Neural-network predictions for real and hypothetical materials (not calculations).

Na3O8P2Tb (#11) by ML-r²SCAN -> shear modulus 39.0 GPa